All values below are estimates from a machine-learned model of what the named method would give, not calculations or measurements. Some random noise has been added.

The ML-predicted HSE06 functional places the binding energy for ZnO containing the Co_i defect and one F atom in an interstitial position as nearest neighbours (remark: all defects neutral) at 3.9 eV.
The ML-predicted HSE06 functional places the defect binding energy (pair and separate parts all uncharged, positive means bound) for the Nb-on-W substitution and the Pt_i defect on neighbouring sites in bulk 2H-WSe2 at about 1.6 eV.
The ML-predicted HSE06 functional places the pairwise binding energy for the 1NN complex of Zr on the Y sublattice with one In atom in place of a host Y atom in bixbyite Y2O3 (remark: all defects neutral) at 0.6 eV.
Method: ML-predicted HSE06; property: defect binding energy (pair and separate parts all uncharged, positive means bound); structure: the F-on-As substitution and an interstitial Ru atom on neighbouring sites in BAs; value: 3.2 eV.
In the ML-predicted HSE06 description of an extra O atom on the monolayer in the first coordination shell of the Pd_W substitutional defect in monolayer WS2, the binding energy (cost of moving the two defects far apart, all species neutral) is about 1.40 eV.
Based on ML-predicted HSE06, the association energy (energy released on pairing, with all species neutral) for vanadium at a site normally held by Te as a nearest neighbour of substitutional In on the Te site in monolayer MoTe2 is estimated at about 0.95 eV.
The defect binding energy (pair and separate parts all uncharged, positive means bound) obtained with ML-predicted HSE06 for the Pt interstitial next to Sb occupying one O site in orthorhombic Si2N2O is about 4.0 eV.
Modelling the Sb_C substitutional defect immediately neighbouring Sr occupying one Si site in 3C-SiC with ML-predicted HSE06, one finds that the neutral complex binding energy is about 1.4 eV.
Result for the Cl-on-N substitution immediately neighbouring the Br_N substitutional defect in BN (P63/mmc), ML-predicted HSE06 level, pair binding strength (energy by which the neutral pair lies below its separate neutral constituents): 3.2 eV.
For Sc occupying one Ge site directly beside Mn occupying one Ge site in GeO2 (P42/mnm), ML-predicted HSE06 gives the binding energy (energy released when two neutral defects form a neutral pair) as 1.23 eV.
Density functional theory with ML-predicted HSE06 puts the pair binding energy for the nearest-neighbour pair of the Na interstitial and a single Mo atom replacing Zn in zinc-blende ZnS (remark: all defects neutral) at 0.6 eV.
The predicted binding energy for the Fe interstitial captured by the O monovacancy in litharge-type SnO (remark: all defects neutral), using ML-predicted HSE06, is 0.0 eV.
ML-predicted HSE06 puts the binding energy (energy released when two neutral defects form a neutral pair) for Cl occupying one As site and an empty As lattice site on neighbouring sites in GaAs at 2.0 eV.
For the first-neighbour pair formed by one Ru atom in place of a host Zr atom and substitutional C on the O site in ZrO2 (P21/c) (remark: all defects neutral), the defect-pair binding energy at the ML-predicted HSE06 level of theory is 3.1 eV.
Estimated defect-pair binding energy for the Mn interstitial captured by a vacancy on the Ga sublattice in crystalline InGaZnO4, with Ga and Zn ordered in rows (remark: all defects neutral) (ML-predicted HSE06): 8.4 eV.
Question: For the nearest-neighbour pair of Li at an interstitial site and one B atom in an interstitial position in wurtzite AlN, what is the neutral binding energy (referenced to the two isolated neutral defects, positive if pairing is favoured) in ML-predicted HSE06? Answer: 0.3 eV.
In the case of a complex of a single Ti adatom and an added Au atom on top of the layer at nearest-neighbour separation in monolayer MoTe2, the pair dissociation energy (energy needed to split the neutral pair into isolated neutral defects) from ML-predicted HSE06 is about 1.6 eV.
